Values estimated by a neural network for possibly hypothetical materials

## hexagonal Al2Au10Ca14Ga11La7 (space group P-6m2)
ML-r²SCAN results
imaginary dielectric function ε2 (interband only) at 0.5 eV: 67